We used a machine-learned model to estimate what the named method would give for every value below; these are not calculations or measurements. Some random noise has been added.

Estimated binding energy (drop in energy from two distant neutral defects to one neutral pair) for a pair of adjacent defects in SiGe (F-43m) comprising Na substituting for Ge and a vacancy on the Si sublattice (ML-predicted HSE06): about 2.75 eV.
Note on the 1NN complex of Se occupying one Ge site with Mn substituting for Ge in SiGe: pair binding strength (energy by which the neutral pair lies below its separate neutral constituents) with ML-predicted HSE06 is 2.40 eV.
The ML-predicted HSE06 result for the total neutral-cluster binding energy of the SeBV complex in silicon is 3.6 eV.
When a cluster of three Sb substituted next to a vacancy in silicon after capturing interstitial Mn (remark: all defects neutral) is treated with ML-predicted HSE06, the stepwise interstitial binding energy is 2.2 eV.
The ML-predicted HSE06 result for the total binding energy of a vacancy whose nearest neighbours include one S and three B in Si (remark: all defects neutral) is 5.0 eV.
With exchange and correlation described by ML-predicted HSE06, the pair dissociation energy (energy needed to split the neutral pair into isolated neutral defects) for a defect pair in silicon with an interstitial Ru atom next to one W atom in an interstitial position is 1.09 eV.
In the ML-predicted HSE06 description of the Br_Ge substitutional defect next to substitutional Hf in Ge (Fd-3m), the pair dissociation energy (energy needed to split the neutral pair into isolated neutral defects) is 2.1 eV.
Our ML-predicted HSE06 estimate of the binding energy (cost of moving the two defects far apart, all species neutral) for the Br-on-Si substitution directly beside an extra vanadium atom between lattice sites in silicon is about 1.32 eV.
The ML-predicted HSE06 data give the capture energy (drop in energy on adding one neutral interstitial to the neutral cluster) for Ge containing an interstitial B atom attached to the vacancy-centred Si4V cluster as about 6.56 eV.
Density functional theory with ML-predicted HSE06 puts the total binding energy for a complex of one vacancy and one Se and two Be on adjoining lattice sites in germanium (remark: all defects neutral) at about 3.9 eV.
As for a single BAl2V defect in Ge (Fd-3m), the total complex binding energy (summed formation energies of the neutral constituents minus that of the neutral cluster) with ML-predicted HSE06 comes out at about 1.3 eV.
The table lists the ML-predicted HSE06 pair dissociation energy (energy needed to split the neutral pair into isolated neutral defects) for the W_i defect directly beside Ni on the Ge sublattice in SiGe as 1.9 eV.
